Estimates from a network trained on simulations for materials that may not exist.

The (31-2) surface of Ge5TeS4 in C2/m (from the bulk band edges) was studied in ML-HSE06, where its electron affinity equals 3.75 eV.